# Properties predicted by machine learning for real and hypothetical materials (not simulated directly)

When an Ag (001)/scheelite-type BaWO4 (001) stack is calculated with ML-r2SCAN+rVV10 (remark: this method failed a lab check), the work of separation is 0.5 J/m².